Estimates for ideal, clean interfaces

Q: What does ML-predicted r2SCAN+rVV10 give for Pm-3m BaSnO3(110) with an I41/amd Sn(100) overlayer (remark: this method failed a lab check: work of separation)?
A: The work of separation W_sep is 1.18 J/m².

Task: estimate the ML-predicted r2SCAN+rVV10 result for P4/mmm FePt(001) on Amm2 BaTiO3(100) (remark: this method failed a lab check: work of separation).
Answer: work of separation W_sep 3.35 J/m²

Task: estimate the ML-predicted r2SCAN+rVV10 result for Pm-3m PrHg(110) with a P-3m1 ZrTe2(0001) overlayer.
Answer: work of separation W_sep 1.16 J/m²

Task: estimate the ML-predicted r2SCAN+rVV10 result for R-3m SrCN2(01-12) with a Pm-3m ScF3(110) overlayer.
Answer: work of separation W_sep 1.27 J/m²

Task: estimate the ML-predicted r2SCAN+rVV10 result for Cmcm YGe3(010) with a Pm-3m ScPt3(110) overlayer.
Answer: work of separation W_sep 4.43 J/m²

Q: What does ML-predicted r2SCAN+rVV10 give for P4/mmm FePt(001) on R-3m Sr3V2O8(01-12) (remark: this method failed a lab check: work of separation)?
A: The work of separation W_sep is 1.02 J/m².

Q: What does ML-predicted r2SCAN+rVV10 give for I222 Ag2BaSnSe4(010) with a P-3m1 CaMg2As2(0001) overlayer?
A: The work of separation W_sep is 0.52 J/m².

Task: estimate the ML-predicted r2SCAN+rVV10 result for P-3m1 Sm2O2S(0001) with a Fd-3m C(111) overlayer.
Answer: work of separation W_sep 2.25 J/m²

Q: What does ML-predicted r2SCAN+rVV10 give for Mg(0001) deposited on ZrSi(111) (FeB structure) (remark: this method has passed no lab check, and failed one on pairs that react)?
A: The work of separation W_sep is 1.82 J/m².

Task: estimate the ML-predicted r2SCAN+rVV10 result for Pnma NiGe(001) with a P6/mmm NdGa2(0001) overlayer.
Answer: work of separation W_sep 2.66 J/m²

Q: What does ML-predicted r2SCAN+rVV10 give for P63mc MgTe(10-10) on P-3m1 BaMg2As2(0001)?
A: The work of separation W_sep is 0.87 J/m².

Task: estimate the ML-predicted r2SCAN+rVV10 result for I4/mcm W2B(001) on Fm-3m NaBr(100) (remark: this method failed a lab check: work of separation).
Answer: work of separation W_sep 0.53 J/m²

Task: estimate the ML-predicted r2SCAN+rVV10 result for Im-3m Cr(100) with a Pm-3m NbO(110) overlayer.
Answer: work of separation W_sep 1.94 J/m²

Q: What does ML-predicted r2SCAN+rVV10 give for Rh(001) deposited on ThO2(110) (fluorite structure) (remark: this method failed a lab check: a work of adhesion's change between two substrates)?
A: The work of separation W_sep is 1.62 J/m².

Q: What does ML-predicted r2SCAN+rVV10 give for NiAl(110) on Ti-ended CaTiO3(010) (orthorhombic perovskite structure) (remark: this method failed a lab check: a work of adhesion's change between two substrates)?
A: The work of separation W_sep is 1.11 J/m².

Task: estimate the ML-predicted r2SCAN+rVV10 result for Fd-3m YIr2(100) with a Pm-3m HoRh(100) overlayer.
Answer: work of separation W_sep 4.32 J/m²